Surrogate-model predictions

We ran estimated r2SCAN+rVV10 on AgMg(110) on Ti-ended Ti5Si3(0001) (Mn5Si3 structure) (remark: this method has passed no lab check, and failed one on pairs that react) and found that its interfacial cleavage energy is 2.34 J m⁻².
We ran estimated r2SCAN+rVV10 on a FeB(110)/Nb(110) junction and found that its work of separation (WoS) is 4.1 J m⁻².
We ran estimated r2SCAN+rVV10 on Fm-3m YSb(100) on R-3m KLaS2(10-14) (remark: this method failed a lab check: work of separation) and found that its work of separation (WoS) is 1.02 J m⁻².
When a ScSe(100)/Na$_{2}$Se(110) junction is calculated with estimated r2SCAN+rVV10 (remark: this method failed a lab check: work of separation), the work of separation (WoS) is 0.37 J m⁻².
When P63/mmc Mg(0001) on Pm-3n V3Ge(111) is calculated with estimated r2SCAN+rVV10, the work of separation (WoS) is 2.34 J m⁻².
When a Zr$_{5}$Si$_{3}$(0001)/trigonal La$_{2}$O$_{3}$(0001) junction is calculated with estimated r2SCAN+rVV10 (remark: this method failed a lab check: work of separation), the work of separation (WoS) is 1.81 J m⁻².
We ran estimated r2SCAN+rVV10 on a ScSi(010)/CuS(0001) junction and found that its work of separation (WoS) is 2.43 J m⁻².
When Pm-3m HoTl(110) on C2/m Ni3Sn4(100) is calculated with estimated r2SCAN+rVV10, the work of separation (WoS) is 2.68 J m⁻².
When a SnO(001)/YCuS$_{2}$(101) junction is calculated with estimated r2SCAN+rVV10, the work of separation (WoS) is 0.53 J m⁻².
When Fm-3m TiN(100) on P6/mmm HfB2(0001) is calculated with estimated r2SCAN+rVV10, the work of separation (WoS) is 3.18 J m⁻².
We ran estimated r2SCAN+rVV10 on a Rh$_{2}$P(111)/Ti$_{2}$AlN(0001) junction and found that its work of separation (WoS) is 4.54 J m⁻².
We ran estimated r2SCAN+rVV10 on an Al(111)/Ga$_{2}$AsP(112) [zincblende (110)] junction (remark: this method failed a lab check: work of separation) and found that its work of separation (WoS) is 0.98 J m⁻².
We ran estimated r2SCAN+rVV10 on a ScRh$_{3}$(100)/Os(0001) junction and found that its work of separation (WoS) is 5.2 J m⁻².
We ran estimated r2SCAN+rVV10 on P-6m2 NbN(10-10) on P63/mmc Mg(0001) and found that its work of separation (WoS) is 1.91 J m⁻².
We ran estimated r2SCAN+rVV10 on a CoPt(001)/CuAl(001) junction and found that its work of separation (WoS) is 3.87 J m⁻².
When a Te$_{2}$O$_{5}$(001)/hexagonal GaN(10$\bar{1}$0) junction is calculated with estimated r2SCAN+rVV10, the work of separation (WoS) is 1.32 J m⁻².
When Cmcm TiSi2(021) on R-3c LaAlO3(11-20) is calculated with estimated r2SCAN+rVV10 (remark: this method failed a lab check: work of separation), the work of separation (WoS) is 1.39 J m⁻².
When a PaAs(100)/SrNbO$_{3}$(010) junction is calculated with estimated r2SCAN+rVV10, the work of separation (WoS) is 2.34 J m⁻².
When a SrNbO$_{3}$(100)/Pt$_{3}$Si(10$\bar{1}$) junction is calculated with estimated r2SCAN+rVV10, the work of separation (WoS) is 3.22 J m⁻².
When P-3m1 Ba5Ta4O15(0001) on R-3 CrCl3(0001) is calculated with estimated r2SCAN+rVV10, the work of separation (WoS) is 0.33 J m⁻².
We ran estimated r2SCAN+rVV10 on Fm-3m Au(111) on Pm-3m HfIr3(111) and found that its work of separation (WoS) is 3.39 J m⁻².
We ran estimated r2SCAN+rVV10 on a MgB$_{9}$N(0001)/Si$_{2}$N$_{2}$O(110) junction and found that its work of separation (WoS) is 2.46 J m⁻².
We ran estimated r2SCAN+rVV10 on a HfN(100)/Hf$_{3}$AlN(001) junction and found that its work of separation (WoS) is 2.66 J m⁻².
We ran estimated r2SCAN+rVV10 on an AlTi$_{4}$N$_{3}$(0001)/InGaAs$_{2}$(100) [zincblende (110)] junction (remark: this method failed a lab check: work of separation) and found that its work of separation (WoS) is 2.91 J m⁻².
We ran estimated r2SCAN+rVV10 on a Bi$_{2}$GeO$_{5}$(110)/TiO$_{2}$(112) [I4$_{1}$/amd] junction and found that its work of separation (WoS) is 0.36 J m⁻².
We ran estimated r2SCAN+rVV10 on a PaIr$_{3}$(110)/SnO$_{2}$(100) junction (remark: this method failed a lab check: work of separation) and found that its work of separation (WoS) is 3.04 J m⁻².
We ran estimated r2SCAN+rVV10 on a TiW(100) [bcc (100)]/YbIn(111) junction and found that its work of separation (WoS) is 2.9 J m⁻².
We ran estimated r2SCAN+rVV10 on a MnGa(001)/GaSb(100) junction (remark: this method failed a lab check: work of separation) and found that its work of separation (WoS) is 2.24 J m⁻².
We ran estimated r2SCAN+rVV10 on R-3m SnSb2Te4(0001) on P-3m1 Sm2O2S(01-11) and found that its work of separation (WoS) is 0.28 J m⁻².
We ran estimated r2SCAN+rVV10 on a FePt(100)/Nb$_{3}$Te(100) junction and found that its work of separation (WoS) is 4.45 J m⁻².
When R-3 CaSnF6(01-12) on Pm-3m CsAu(110) is calculated with estimated r2SCAN+rVV10, the work of separation (WoS) is 0.49 J m⁻².
We ran estimated r2SCAN+rVV10 on a Sb$_{2}$Se$_{3}$(100)/InGaAs$_{2}$(112) [zincblende (110)] junction and found that its work of separation (WoS) is 0.37 J m⁻².